This document contains no calculations or measurements, only machine-learned estimates of what each named method would give. Some random noise has been added.

Question: For the iron interstitial attached to the vacancy-centred In3V cluster in diamond-cubic Ge, what is the sequential binding energy (energy with which the preformed neutral cluster holds one further neutral interstitial) in ML-HSE06? Answer: 1.5 eV.
Evaluating the interstitial binding energy (relative to the existing neutral cluster and a distant neutral interstitial, positive if bound) for the defect in diamond-cubic Ge (Fd-3m) made by adding an interstitial tungsten atom to the N3V complex with ML-HSE06 gives about 4.3 eV.
In the case of the Ru$_{\mathrm{i}}$–La$_{\mathrm{Si}}$ complex in diamond cubic Si (Fd$\bar{3}$m), the binding energy for neutral pair from neutral constituents (energy released on pairing) from ML-HSE06 is about 2.5 eV.
Within the ML-HSE06 approximation, the binding energy of the complex (neutral defects, energy cost of separating the pair) for the complex formed by Hf at an interstitial site and a Ru-on-Ge substitution in zinc-blende SiGe (ordered alloy) takes the value 2.1 eV.
For reference, the ML-HSE06 binding energy of the complex (neutral pair from neutral constituents, positive if bound) for a defect pair of rhenium on a lattice site and vanadium in an interstitial position in α-germanium is about 2.3 eV.
Turning to the O-Zr pair (O_i–Zr_Ge) in zinc-blende Si0.5Ge0.5 (F-43m, alloy with ordered site occupancy), the ML-HSE06 pairing energy (neutral defects, positive means attraction) amounts to 2.00 eV.
Here the binding energy Eb (> 0 is attractive) for neutral pair from neutral constituents for vanadium on Si's site next to interstitial B in diamond cubic Si (Fd-3m) is given by ML-HSE06 as 1.73 eV.
The table lists the ML-HSE06 binding energy Eb (energy cost of separating the pair) for neutral pair from neutral constituents for Br on Si's site next to P on Si's site in zinc-blende SiGe (F-43m, an ordered alloy) as 1.0 eV.
The incremental binding energy (separate cluster and interstitial minus the combined complex, all neutral) obtained with ML-HSE06 for an interstitial tungsten atom added to a monovacancy with three Be substituted in its first shell in diamond-cubic Ge (Fd-3m) is 2.90 eV.
The entry for Zr on Si's site next to interstitial Cr in zinc-blende SiGe (F-43m, an ordered alloy) records the ML-HSE06 E_bind (neutral pair from neutral constituents, positive means attraction) as about 1.0 eV.
If ML-HSE06 is used for a tungsten interstitial defect neighboring a manganese interstitial defect in α-Ge, the resulting binding energy of the complex (> 0 is attractive) for neutral defects is 1.4 eV.
